Estimated by a model fitted to DFT

Crystal	Functional	Remark	Ideal work of separation [J/m2]
film of hexagonal Co(0001) on hexagonal MoS₂(0001)	estimated r2SCAN+rVV10	this method failed a lab check: work of separation	1.2
P-3m1 SrMg2N2(0001) on C2/c BeP2(11-1)	estimated r2SCAN+rVV10	-	1.3